Estimated by a model fitted to DFT

{"compound": "cuprite (Cu2O)", "system": "In on Cu's site next to interstitial Be", "method": "ML-estimated HSE06", "remark": "shallow levels aren't counted", "thermodynamic charge transition level (+2/+1) from the valence band [eV]": 0.86}
{"compound": "monoclinic HfO2", "system": "interstitial N next to interstitial Ni", "method": "estimated HSE06", "remark": "shallow levels aren't counted", "ε(+2/+1) above the valence band maximum [eV]": 1.95}
{"compound": "zinc-blende BAs", "system": "substitutional Cd on the B sublattice diffusing with a B vacancy, q = -4", "method": "ML-predicted r2SCAN", "rate-limiting migration barrier [eV]": 3.66}
{"compound": "SiC", "space_group": "P63mc", "system": "Mg_Si bound to a nearest-neighbour Si vacancy in charge state +2, 4H", "method": "ML-predicted r2SCAN", "migration energy [eV]": 4.54}
{"compound": "sapphire (Al2O3)", "system": "Li_Al-Y_Al complex", "method": "ML-estimated HSE06", "defect-pair binding energy for Li_Al(+1) + Y_Al(0) → Li_Al–Y_Al(+1) [eV]": 0.77}
{"compound": "baddeleyite (ZrO2)", "system": "Ni_i interstitial beside an Al atom occupying a Zr site", "method": "ML-HSE06", "remark": "shallow levels aren't counted", "ε(+2/+1) referenced to the valence band edge [eV]": 1.15}
{"compound": "h-BN", "space_group": "P63/mmc", "system": "complex of a potassium atom occupying a boron site and a sulfur atom occupying a nitrogen site", "method": "ML-predicted HSE06", "charge-conserving binding energy for K_B(-1) + S_N(+1) → K_B–S_N(0) [eV]": 2.7}
{"compound": "zinc-blende InP", "system": "P vacancy and Y at a site normally held by In side by side", "method": "ML-HSE06", "energy released by the reaction Y_In(0) + v_P(-1) → Y_In–v_P(-1) [eV]": 0.31}
{"compound": "cubic GaAs", "system": "Sr occupying one Ga site and Be at a site normally held by Ga side by side", "method": "estimated HSE06", "energy gain upon Be_Ga(-1) + Sr_Ga(+1) → Be_Ga–Sr_Ga(0) [eV]": 0.6}
{"compound": "alpha-GaN", "system": "C in place of one N atom beside Ag replacing a Ga atom", "method": "ML-predicted HSE06", "remark": "shallow levels aren't counted", "-1/-2 transition level relative to the CBM (downward) [eV]": 1.44}
{"compound": "β-Si3N4", "system": "Ge_Si-Mn_i pair", "method": "estimated HSE06", "binding energy (positive if they attract) (Ge_Si(0) + Mn_i(+1) → Ge_Si–Mn_i(+1)) [eV]": 0.29}
{"compound": "β-Ga2O3", "system": "Li on Ga's site next to interstitial Ga", "method": "ML-estimated HSE06", "energy gain upon Li_Ga(0) + Ga_i(+3) → Li_Ga–Ga_i(+3) [eV]": 2.19}